Machine-learning estimates, not calculations

surrogate r2SCAN+rVV10 run on Y3TaO7 (110) on BaTiF6 (11-20) finished: interfacial work of separation = 0.72 J/m2
surrogate r2SCAN+rVV10 run on Pnnm Zr2Se(110) on I-42d CuInSe2(110) (remark: this method failed a lab check: work of separation) finished: interfacial work of separation = 2.22 J/m2
surrogate r2SCAN+rVV10 run on Bi (01-12) on RhSi (100) finished: interfacial work of separation = 1.51 J/m2
surrogate r2SCAN+rVV10 run on Cs (110) on InBO3 (10-11) (remark: this method failed a lab check: work of separation) finished: interfacial work of separation = 1.44 J/m2
surrogate r2SCAN+rVV10 run on Fm-3m KF(100) on P4/nmm BaHI(001) finished: interfacial work of separation = 0.14 J/m2
surrogate r2SCAN+rVV10 run on Y3Ge4 (001) on Bi2Al4O9 (010) (remark: this method failed a lab check: work of separation) finished: interfacial work of separation = 0.84 J/m2
surrogate r2SCAN+rVV10 run on R-3c Ni3C(01-12) on Cmcm ScGe(001) finished: interfacial work of separation = 3.34 J/m2
surrogate r2SCAN+rVV10 run on Fm-3m Au(110) on Cmc21 WP2(010) finished: interfacial work of separation = 1.7 J/m2
surrogate r2SCAN+rVV10 run on C2/c Nb2O5(100) on Fm-3m Rb2S(111) finished: interfacial work of separation = 0.37 J/m2
surrogate r2SCAN+rVV10 run on Zr3Te (110) on AlGaAs2 (112) [zincblende (110)] (remark: this method failed a lab check: work of separation) finished: interfacial work of separation = 3.15 J/m2
surrogate r2SCAN+rVV10 run on In (101) on Nb3S4 (11-20) finished: interfacial work of separation = 0.83 J/m2
surrogate r2SCAN+rVV10 run on Pt (110) on Pt2Si (112) finished: interfacial work of separation = 4.17 J/m2
surrogate r2SCAN+rVV10 run on Sb (0001) on Pd5B2 (201) finished: interfacial work of separation = 1.71 J/m2
surrogate r2SCAN+rVV10 run on Fm-3m K2Te(110) on R-3 CaSnO3(10-14) finished: interfacial work of separation = 0.89 J/m2
surrogate r2SCAN+rVV10 run on Ti3InN (100) on KBr (100) (remark: this method failed a lab check: work of separation) finished: interfacial work of separation = 0.32 J/m2
surrogate r2SCAN+rVV10 run on RbI (110) on CaCl2 (110) finished: interfacial work of separation = 0.3 J/m2
surrogate r2SCAN+rVV10 run on Re (0001) on SrZn2As2 (0001) (remark: this method failed a lab check: work of separation) finished: interfacial work of separation = 2.38 J/m2
surrogate r2SCAN+rVV10 run on Cmcm CaAg(001) on Pm-3m SrMg(100) finished: interfacial work of separation = 1.4 J/m2
surrogate r2SCAN+rVV10 run on Cu (110) on rhombohedral MoS2 (0001) (remark: this method failed a lab check: work of separation) finished: interfacial work of separation = 1.17 J/m2
surrogate r2SCAN+rVV10 run on SrGa4 (112) on TiSi (001) finished: interfacial work of separation = 1.74 J/m2
surrogate r2SCAN+rVV10 run on BaAg2 (112) on BaAgP (10-10) (remark: this method failed a lab check: work of separation) finished: interfacial work of separation = 1.07 J/m2
surrogate r2SCAN+rVV10 run on LaRu2 (111) on Pt2Ge3 (100) finished: interfacial work of separation = 2.98 J/m2
surrogate r2SCAN+rVV10 run on Pt2B (0001) on Hf5Te4 (100) finished: interfacial work of separation = 1.93 J/m2
surrogate r2SCAN+rVV10 run on Cu2SiSe3 (010) on LaGaO3 (100) finished: interfacial work of separation = 1.5 J/m2